Estimated by a model fitted to DFT

When tetragonal K2PtCl4(001) on a cubic Rb2SnCl6(100) substrate is calculated with surrogate r²SCAN+rVV10, the work of separation is 0.55 J/m².
When tetragonal Pd4Se(100) on an orthorhombic NaAlF4(010) substrate is calculated with surrogate r²SCAN+rVV10 (remark: this method failed a lab check: work of separation), the work of separation is 0.49 J/m².
We ran surrogate r²SCAN+rVV10 on β′-NbRu(101) on a cubic FeSi(100) substrate (remark: this method failed a lab check: work of separation) and found that its work of separation is 4.88 J/m².
We ran surrogate r²SCAN+rVV10 on CaCu5-type YCo5(10-10) on a cubic TmMg(100) substrate and found that its work of separation is 3.77 J/m².
We ran surrogate r²SCAN+rVV10 on Ni(111) on CaMoO4(112) (scheelite structure) (remark: this method failed a lab check: a work of adhesion's change between two substrates) and found that its work of separation is 0.99 J/m².
We ran surrogate r²SCAN+rVV10 on Cmce Ga(111) on Fm-3m Au(100) and found that its work of separation is 2.25 J/m².
We ran surrogate r²SCAN+rVV10 on orthorhombic FeAl6(100) on a cubic CoSi(100) substrate and found that its work of separation is 2.69 J/m².
We ran surrogate r²SCAN+rVV10 on hexagonal Pr(0001) on a tetragonal MnGa(001) substrate and found that its work of separation is 2.61 J/m².
We ran surrogate r²SCAN+rVV10 on cubic LaSn3(111) on a cubic SrMg(111) substrate and found that its work of separation is 1.43 J/m².
When hexagonal CaAgAs(10-10) on a tetragonal KInTe2(100) substrate is calculated with surrogate r²SCAN+rVV10, the work of separation is 0.85 J/m².
When an Au(111) coating on rock salt-structured VN(001) is calculated with surrogate r²SCAN+rVV10 (remark: this method has passed no lab check, and failed one on pairs that react), the work of separation is 1.51 J/m².
We ran surrogate r²SCAN+rVV10 on hexagonal Ru(10-10) on a hexagonal Hf2S(10-12) substrate and found that its work of separation is 4.58 J/m².
When tetragonal MgSiAs2(100) on a tetragonal Cu2ZnSiTe4(103) substrate is calculated with surrogate r²SCAN+rVV10, the work of separation is 0.9 J/m².
We ran surrogate r²SCAN+rVV10 on Cmcm SrSn(111) on Pnma CaTiO3(100) (remark: this method failed a lab check: work of separation) and found that its work of separation is 1.18 J/m².
We ran surrogate r²SCAN+rVV10 on cubic SrHg(111) on a rock-salt TbAs(100) substrate and found that its work of separation is 1.19 J/m².
We ran surrogate r²SCAN+rVV10 on R-3m KDyS2(0001) on R-3m CdCN2(01-12) and found that its work of separation is 0.26 J/m².